Machine-learning estimates, not calculations

Crystal  Theory  Remark  W_sep [J/m^2]
Y(0001) on C-ended W2C(110) (ζ-Fe2N structure)  ML-r2SCAN+rVV10  this method has passed no lab check, and failed one on pairs that react  3.89
copper tungsten sulfide (001) covered by iridium(100)  ML-r2SCAN+rVV10  this method failed a lab check: work of separation  1.95
iron platinum (100) covered by LaMg(100)  ML-r2SCAN+rVV10  -  3.53
LaOS(201) covered by zinc telluride (100)  ML-r2SCAN+rVV10  -  0.66